Predictions of a model fitted to DFT (not simulated directly)

compound, space group, theory, formation energy with spin-orbit coupling [eV/atom]
O5SnTe2, "C2/c, no. 15", ML-r2SCAN+rVV10, -1.1
YInSeS2, P21/m, ML-r2SCAN+rVV10, -1.5